Estimates, from a fitted model

For each compound: ML-estimated indentation hardness [GPa]; ML-estimated room-temperature thermal conductivity [W/(cm K)]; ML-estimated highest phonon frequency [cm⁻¹]; ML-estimated bulk modulus [GPa]
Si<sub>0.3206</sub>Sn<sub>3.6874</sub>P<sub>2.92</sub>: 2.42, 0.093, 341, 48.0
Li<sub>2</sub>HgCl<sub>4</sub>: 0.54, 0.0075, 333, 26.6
Sr<sub>2</sub>LaTaO<sub>6</sub>: 6.8, 0.0185, 759, 130
Ta<sub>0.1</sub>Nb<sub>0.9</sub>C: 18.6, 0.496, 615, 306
Na<sub>2.35</sub>Al<sub>0.65</sub>: 0.56, 0.251, 237, 11.8
CeNb2Sn: 3.97, 0.061, 227, 94
Pt0.95Pd0.05Sn0.85Sb0.12Bi0.035: 5.9, 0.167, 208, 143
KBaPrSe<sub>3</sub> (Pnma): 1.50, 0.0142, 180, 34.3
Mn<sub>2.66</sub>Rh<sub>5</sub>B<sub>1.84</sub>Ta<sub>0.16</sub>: 6.4, 0.140, 486, 213
Y<sub>3</sub>Si<sub>2</sub>: 5.8, 0.0250, 308, 77
CoSi<sub>2</sub>P<sub>2</sub>Os<sub>5</sub>: 12.7, 0.085, 515, 262
CdSmCrNiAl: 4.28, 0.074, 319, 87
PtSi<sub>0.0228</sub>Sb<sub>0.5472</sub>In<sub>1.35</sub>: 4.87, 0.158, 209, 109
Lu3TaO7: 10.1, 0.0137, 886, 155
Ba<sub>6</sub>Tl<sub>5</sub>Se (R-3c): 1.00, 0.0183, 102, 24.4
Ta<sub>0.85</sub>V<sub>0.15</sub>C (Fm-3m): 35.8, 0.250, 726, 335